| formula | functional | interface energy per unit area [J/m^2] |
|---|---|---|
| ZnTe (001) contacted by Nb3In | ML-DFT (r2SCAN) | 0.73 |
| Si (111) contacted by PdSn3 | ML-DFT (r2SCAN) | 0.55 |
| Ga2AsSb (110) contacted by Ti2Ga | ML-DFT (r2SCAN) | 0.59 |
| HfNi2Ga on CdTe(001) | ML-DFT (r2SCAN) | 0.54 |
| CdTe (110) contacted by Zr2Rh | ML-DFT (r2SCAN) | 0.21 |
| TaB on Si(001) | ML-DFT (r2SCAN) | 1.97 |
| diamond (001) contacted by Nb | ML-DFT (r2SCAN) | 3.12 |
| AlN (0001) contacted by WRh3 | ML-DFT (r2SCAN) | 2.36 |
| AlN (000-1) contacted by ReSi | ML-DFT (r2SCAN) | 2.26 |
| TaPd3 on AlGaSb2(110) | ML-DFT (r2SCAN) | 0.12 |
| TiRh3 on InAlAs2(001) | ML-DFT (r2SCAN) | 0.42 |
| Si (001) contacted by GdB6 | ML-DFT (r2SCAN) | 1.32 |
| InAlP2 (110) contacted by Na | ML-DFT (r2SCAN) | -0.52 |
| N-terminated diamond (001) contacted by ScGe | ML-DFT (r2SCAN) | 1.13 |
| Si (001) contacted by Cu3Se2, with Ge segregation | ML-DFT (r2SCAN) | 0.43 |
| AlGaSb2 (001) contacted by Pt7Cu | ML-DFT (r2SCAN) | -1.61 |
| CdZnTe2 (110) contacted by Pd3Sn | ML-DFT (r2SCAN) | 0.71 |
| RhGa on Si(110), with segregated La | ML-DFT (r2SCAN) | -0.09 |
| AlGaSb2 (110) contacted by NiSi2 | ML-DFT (r2SCAN) | 0.83 |
| Si (111) contacted by Mo2N, with As segregation | ML-DFT (r2SCAN) | 0.78 |
| β-Ga2O3 (-201) contacted by TiAl3 | ML-DFT (r2SCAN) | -2.79 |
| TaC on CdS(10-10) | ML-DFT (r2SCAN) | 0.68 |
| AlGaAs2 (001) contacted by MoN | ML-DFT (r2SCAN) | -2.70 |
| InGaAs2 (110) contacted by Pd3Sn | ML-DFT (r2SCAN) | 0.50 |